Estimates, from a fitted model

ML-estimated shear sound velocity [km/s]:
GeSb2Zn = 2.32
Mg2.99Ce0.01Sb1.5Bi0.5 = 1.82
AlNOTi3 (space group No. 194) = 4.93
In2Si3SnTe7 = 1.56
CrTe4V2 (space group No. 12) = 2.18
Zr0.75Al0.25Se1.9434 = 2.15
BAs0.2P0.8 (space group F-43m) = 6.7
CSb2Se = 1.65
Ba2MnSb2 = 1.87
C3Cs6In2 = 1.34
As2Cs2Ga6Se13 = 1.73
PrTi2 = 1.93
YSiPt = 2.65
PS8Sc2V = 2.55
Zn2.99Hf0.01Sb2 = 1.81
TlBiSO = 1.51